## hexagonal Hf1 N8 Sr4 Th1 Zr2 (space group P63/mcm), (10-11)-oriented surface
ML-r²SCAN results
VBM depth below vacuum: 2.63 eV

## monoclinic F8 Sr1 Y2 (space group C2/m), (100)-oriented surface
ML-r²SCAN results
VBM depth below vacuum: 9.09 eV

## monoclinic As2 Cu1 Ga3 Te2 (space group C2), (51-1)-oriented surface
ML-GGA-PBEsol results
VBM depth below vacuum: 4.86 eV

## rhombohedral La1 O4 Sc1 Zn1 (space group R3m), (11-20)-oriented surface
ML-r²SCAN results
VBM depth below vacuum: 5.28 eV

## CaCd(GeO3)2 (space group R-3), (10-14) surface
ML-r2SCAN+U+rVV10 results
VBM depth below vacuum: 6.85 eV

## ZrSn(BO3)2 (space group R-3), (2-1-13) surface
ML-GGA-PBEsol results
VBM depth below vacuum: 6.05 eV

## cubic Al1 F6 Tl2 Y1 (space group Fm-3m), (331)-oriented surface
ML-r²SCAN results
VBM depth below vacuum: 4.45 eV

## Cu2HgO4 (space group P21/c), (010) surface
ML-r²SCAN results
VBM depth below vacuum: 6.41 eV

## Cs2HgSnSe4 (space group P2/c), (111) surface
ML-r2SCAN+rVV10 results
VBM depth below vacuum: 4.76 eV

## tetragonal ordered CdSe0.2S0.8 (space group I-4m2), (001)-oriented surface
ML-r2SCAN+rVV10 results
VBM depth below vacuum: 5.92 eV

## orthorhombic Al1 O6 Y3 (space group Cmc21), (110)-oriented surface
ML-r²SCAN results
VBM depth below vacuum: 5.43 eV

## triclinic Ga3 Mg8 N16 Si1 Ta3 (space group P1), (1-10)-oriented surface
ML-r²SCAN results
VBM depth below vacuum: 4.41 eV

## triclinic Hf1 Pb23 S24 (space group P-1), (10-1)-oriented surface
ML-r²SCAN results
VBM depth below vacuum: 4.21 eV

## tetragonal Ge4 O12 Sc2 Sr1 (space group P4/nbm), (201)-oriented surface
ML-r²SCAN results
VBM depth below vacuum: 6.53 eV

## monoclinic Ba1 O6 Pd1 Te2 (space group C2/c), (001)-oriented surface
ML-r²SCAN results
VBM depth below vacuum: 4.74 eV

## Y2Si2O7 (space group P21/c), (10-2) surface
ML-r²SCAN results
VBM depth below vacuum: 6.57 eV

## monoclinic Ba1 Cr3 O10 (space group P21/c), (100)-oriented surface
ML-r2SCAN+U results
VBM depth below vacuum: 8.18 eV

## triclinic Ca1 Ge2 Li4 Mg2 N6 (space group P-1), (001)-oriented surface
ML-r²SCAN results
VBM depth below vacuum: 3.76 eV

## Na6Hf2O7 (space group P-1), (101) surface
ML-r2SCAN+rVV10 results
VBM depth below vacuum: 4.23 eV

## tetragonal Br2 Se3 Zn4 (space group I-4m2), (100)-oriented surface
ML-r2SCAN+rVV10 results
VBM depth below vacuum: 6.31 eV

## orthorhombic Bi2 O5 Sb1 (space group Aem2), (100)-oriented surface
ML-r2SCAN+rVV10 results
VBM depth below vacuum: 5.28 eV

## RbLiCdS2 (space group I-4m2), (001) surface
ML-r²SCAN results
VBM depth below vacuum: 3.10 eV

## tetragonal Cs1 Li1 Se1 (space group P4/nmm), (112)-oriented surface
ML-r²SCAN results
VBM depth below vacuum: 3.65 eV

## Ir3FS4 (space group C2/m), (31-2) surface
ML-r2SCAN+rVV10 results
VBM depth below vacuum: 5.51 eV